Surrogate-model predictions

| Compound | Functional | Remark | Result |
|---|---|---|---|
| tetragonal NbRu(110)/cubic PbSe(100) interface | ML-predicted r²SCAN+rVV10 | this method failed a lab check: work of separation | interface separation energy 2.23 J m⁻² |
| NiGe(011) (MnP structure) covered by CuPd(110) | ML-predicted r²SCAN+rVV10 | this method has passed no lab check, and failed one on pairs that react | work of interfacial separation per unit area 3.06 J m⁻² |
| tetragonal CoSn2(100)/hexagonal Dy(10-11) interface | ML-predicted r²SCAN+rVV10 | - | interface separation energy 2.57 J m⁻² |
| Fm-3m Co(111) on R-3m Sb2Te3(0001) | ML-predicted r²SCAN+rVV10 | this method failed a lab check: work of separation | interface separation energy 1.37 J m⁻² |
| orthorhombic Rh2S3(100)/cubic CsPbBr3(100) interface | ML-predicted r²SCAN+rVV10 | - | interface separation energy 0.63 J m⁻² |
| orthorhombic NiSi(011)/rhombohedral RbNdS2(10-11) interface | ML-predicted r²SCAN+rVV10 | this method failed a lab check: work of separation | interface separation energy 0.93 J m⁻² |
| cubic MgSe2(100)/monoclinic CuNbO3(110) interface | ML-predicted r²SCAN+rVV10 | - | interface separation energy 1.03 J m⁻² |
| Si2N2O(110) (sinoite structure) covered by Ag(111) | ML-predicted r²SCAN+rVV10 | this method failed its lab check | work of interfacial separation per unit area 1.17 J m⁻² |
| orthorhombic YGe3(010)/tetragonal ZnGa2Se4(100) interface | ML-predicted r²SCAN+rVV10 | this method failed a lab check: work of separation | interface separation energy 1.64 J m⁻² |
| GdFeO3-type SrRuO3(010)/Cu3Au-type HfIr3(100) interface | ML-predicted r²SCAN+rVV10 | - | interface separation energy 4.69 J m⁻² |
| Li3PO4(110) (lithiophosphate structure) covered by Y(0001) | ML-predicted r²SCAN+rVV10 | this method failed a lab check: a work of adhesion's change between two substrates | work of interfacial separation per unit area 0.79 J m⁻² |
| cubic Ir(100)/orthorhombic Sr2Sn(001) interface | ML-predicted r²SCAN+rVV10 | this method failed a lab check: work of separation | interface separation energy 3.23 J m⁻² |